# Approximate values from a learned model for known or invented materials

With ML-r2SCAN shifted to the HSE06 gap, we obtain for LaAgOSe in Pcca a long-wavelength Δn of 0.062. With ML-r2SCAN meta-GGA, we obtain for tetragonal ZrMnCo₂U₂Sn₂ in P4̄m2, no. 115 a T_lum (film thickness 10 nm) of 20.6 %.